Surrogate-model predictions

formula; symmetry; system; theory; remark; result
rhombohedral LaAlO3; -; Fe_La-W_La pair; ML-predicted HSE06; shallow levels aren't counted; E(+3/+2) − E_VBM 2.13 eV
α-quartz SiO2; P3221; B on Si's site next to a vacancy of Si; ML-HSE06; -; defect-pair binding energy for B_Si(-1) + v_Si(-1) → B_Si–v_Si(-2) 0.37 eV
crystalline InGaZnO4, with Ga and Zn ordered in rows; -; Sr substituting for In adjacent to W substituting for In; ML-HSE06; -; neutral-state association energy 2.98 eV
wurtzite AlN; -; As on N's site next to Mg on Al's site; ML-predicted HSE06; shallow levels aren't counted; transition level above valence band (+2/+1) 1.03 eV
polar orthorhombic HfO2; -; one P atom in place of a host Hf atom and the O_i defect on neighbouring sites; surrogate HSE06; -; binding energy with pair and constituents neutral 2.55 eV
4H-SiC; P63mc; Pd substituting for C as a nearest neighbour of substitutional Be on the C site; ML-estimated HSE06; -; binding energy with pair and constituents neutral 2.38 eV
TaC; Fm-3m; Si on the C site paired with a C vacancy, rock-salt; surrogate r2SCAN; -; energy barrier for diffusion (excluding formation) 5.14 eV
monoclinic ZrO2; -; Sb occupying one Zr site and an interstitial Cr atom side by side; ML-predicted HSE06; shallow levels aren't counted; depth of the 0/-1 level below the CBM 1.02 eV
α-GaN; -; hafnium at a gallium site paired with an extra, interstitial cobalt atom; ML-predicted HSE06; -; binding energy (Fermi level at mid-gap) -0.36 eV
beta-Ga2O3; -; empty O lattice site as a nearest neighbour of the Na_i defect; ML-estimated HSE06; -; binding energy (positive if they attract) (v_O(+2) + Na_i(+1) → v_O–Na_i(+3)) -0.53 eV
germanium; -; gallium in place of one germanium atom next to an extra, interstitial nickel atom; estimated HSE06; shallow levels aren't counted; E(0/-1) − E_VBM 0.28 eV
Y2O3; -; diffusing Co interstitials [+3], bixbyite; surrogate r2SCAN; -; kinetic barrier to long-range diffusion 1.67 eV